According to ML-r2SCAN, the interface between crystalline TiWC2 and ZrO2 (remark: a learned potential made the glass; this method failed a lab check) has an effective gate work function φ_m,eff of 4.11 eV.

According to ML-r2SCAN, crystalline Y3NbN4 on amorphous HfO2 (remark: a learned potential made the glass; this method failed a lab check) has an effective gate work function φ_m,eff of 3.35 eV.

At the ML-r2SCAN level, CrTi on amorphous HfSiO4 (remark: a learned potential made the glass; this method failed a lab check) shows an effective gate work function φ_m,eff of 3.94 eV.

At the ML-r2SCAN level, AgLa on amorphous HfO2 (remark: a learned potential made the glass; this method failed a lab check) shows an effective gate work function φ_m,eff of 3.32 eV.

According to ML-r2SCAN, the interface between Zn3Mo and ZrO2 (remark: a learned potential made the glass; this method failed a lab check) has an effective gate work function φ_m,eff of 3.91 eV.

At the ML-r2SCAN level, the interface between largely disordered Zr3Zn and ZrO2 (remark: a learned potential made the glass; this method failed a lab check) shows an effective gate work function φ_m,eff of 3.65 eV.

According to ML-r2SCAN, the interface between crystalline MoNi and Al2O3, with 7 O/nm² at the interface (remark: a learned potential made the glass; this method failed a lab check) has an effective gate work function φ_m,eff of 5.32 eV.

According to ML-r2SCAN, crystalline CuIr on amorphous Al2O3 (remark: a learned potential made the glass; this method failed a lab check) has an effective gate work function φ_m,eff of 5.10 eV.

At the ML-r2SCAN level, the interface between La3Zn and ZrO2 (remark: a learned potential made the glass; this method failed a lab check) shows an effective gate work function φ_m,eff of 3.58 eV.

According to ML-r2SCAN, the interface between crystalline IrW and HfO2 (remark: a learned potential made the glass; this method failed a lab check) has an effective gate work function φ_m,eff of 4.45 eV.

According to ML-r2SCAN, largely disordered AlRu on amorphous Al2O3 with 2 O/nm² between them (remark: a learned potential made the glass; this method failed a lab check) has an effective gate work function φ_m,eff of 4.39 eV.

At the ML-r2SCAN level, the interface between Zr3Mo and ZrO2, with 2 O/nm² at the interface (remark: a learned potential made the glass; this method failed a lab check) shows an effective gate work function φ_m,eff of 3.64 eV.

At the ML-r2SCAN level, the interface between TaPt and HfO2 (remark: a learned potential made the glass; this method failed a lab check) shows an effective gate work function φ_m,eff of 4.03 eV.

According to ML-r2SCAN, the interface between crystalline NbTiN2 and HfO2 (remark: a learned potential made the glass; this method failed a lab check) has an effective gate work function φ_m,eff of 3.67 eV.

According to ML-r2SCAN, the interface between Ag3Hf and HfO2 (remark: a learned potential made the glass; this method failed a lab check) has an effective gate work function φ_m,eff of 3.71 eV.

At the ML-r2SCAN level, the interface between crystalline W3VN4 and HfSiO4 (remark: a learned potential made the glass; this method failed a lab check) shows an effective gate work function φ_m,eff of 5.14 eV.